crystal & space group & system & method & remark & result \\
\hline
SnO₂(110) deposited on MoSe₂(0001), lattice match 2 & - & - & ML-r2SCAN+rVV10 with HSE06 band edges & - & VBO (film relative to the substrate) -3.06 eV \\
tilasite (CaMg(AsO₄)F) & - & calcium vacancy (VCa) & ML-r2SCAN with HSE06 band edges & further charges may be stable & acceptor ionization energy (0/−1) 1.54 eV \\
a-Ta₀.₇Si₀.₃O₂.₃₅/GaN stack & - & - & ML-r2SCAN with hybrid band edges & a learned potential made the glass; this method failed a lab check & CBO (insulator relative to the semiconductor) 1.56 eV \\
HfPd3 on Ga2AsP(001) & - & - & ML-r2SCAN with HSE06 band edges & this method failed a lab check & Φ_Bn 1.09 eV \\
a-S₄₂Te₄₀Ge₁₂Se₆ & - & - & ML-HSE & a learned potential made the glass & predicted bandgap without tail states 1.74 eV \\
BaFe₂Y₅ & Immm, orthorhombic & - & ML-r²SCAN & - & intraband plasma frequency 1.65 eV \\
Hf₂MoPt & Fm3̄m, cubic & - & ML-r2SCAN, quasi-harmonic to first order & - & mean linear thermal expansion coefficient at 300 K from r2SCAN 6.7 ppm/K \\
ZrCo & P-3 & - & ML-GGA-PBEsol & - & room-temperature resistivity 77 μΩ·cm \\
Zn(0001) deposited on CrB-structured TaB(101) & - & - & ML-r2SCAN+rVV10 & this method failed a lab check & work of separation W_sep 2.67 J m⁻² \\
a-TeO₂–Ta₂O₅ (80.2 mol% TeO₂, 19.8 mol% Ta₂O₅) & - & - & ML-r²SCAN & a learned potential made the glass & ε_s 22.7 \\
Ir4Al13 & C2/m & Al migration by the vacancy mechanism, path: the easiest & ML-r2SCAN on a learned potential's paths & - & migration energy 0.54 eV \\
Ce₂SnS₄ & R3̄m, rhombohedral & (0001) surface & ML-r2SCAN+rVV10 & - & ionization potential (IP) 5.18 eV \\
HfMo2 on c-BN(110) & - & - & ML-r²SCAN & - & areal energy density of the interface 3.22 J m⁻² \\
germanium dioxide & Pnma, orthorhombic & (001) surface, from the bulk band edges & ML-HSE & - & ionization potential (IP) 9.69 eV \\
Zr₄AlB & P4/mcc, tetragonal & - & ML-r²SCAN & - & shear modulus G 54 GPa \\
monolayer ZrS2 on Td-WTe2 & - & - & ML-r2SCAN+rVV10 & - & energy per unit area to separate the interface into unrelaxed slabs 0.27 J m⁻² \\